Rough figures, taken from calculations and perturbed at random

We ran approximate HSE06 on a complex of substitutional Lu on the Hf sublattice and Si replacing a Hf atom in monoclinic HfO2 (space group P21/c) (remark: the host may rearrange around Lu_Hf–Si_Hf(+1)) and found that its charge-conserving binding energy for Lu_Hf(0) + Si_Hf(+1) → Lu_Hf–Si_Hf(+1) is 0.39 eV.
When the first-neighbour pair formed by one P atom in place of a host C atom and one B atom in place of a host C atom in 4H-SiC is calculated with approximate HSE06, the binding energy for B_C(0) + P_C(+1) → B_C–P_C(+1) is 0.47 eV.